Surrogate-model predictions

- C [Fd-3m], substitutional Be on the C site and a single Li interstitial side by side: ML-predicted HSE06 (remark: shallow levels aren't counted) transition level below conduction band (0/-1) 4.07 eV
- monoclinic ZrO2 [P21/c], complex of Cd substituting for Zr and a S atom occupying an O site: surrogate HSE06 (remark: shallow levels aren't counted) (+4/+2) level measured from the valence band maximum 1.41 eV
- monoclinic HfO2 [P21/c], complex of a B atom occupying a Hf site and a Ni atom occupying a Hf site: surrogate HSE06 binding energy for B_Hf(0) + Ni_Hf(+1) → B_Hf–Ni_Hf(+1) 1.13 eV
- wurtzite GaN, Ti substituting for Ga next to interstitial O: surrogate HSE06 pair binding energy for a Fermi level at the conduction band's bottom 1.35 eV
- silicon, iron atom at an interstitial site beside arsenic on the silicon site: estimated HSE06 binding energy of the +1 complex -0.01 eV
- SiC [P63mc], Co in interstitial configuration with charge +1, 4H: ML-estimated r2SCAN migration barrier 2.21 eV
- HfZrO4 [Pc], I_O substitution next to the O vacancy, an ordered alloy: surrogate HSE06 reaction energy gain for I_O(-1) + v_O(-2) → I_O–v_O(-3) 1.16 eV
- zinc-blende GaAs, Pd interstitial, q = 0: estimated HSE06 rate-limiting migration barrier 0.31 eV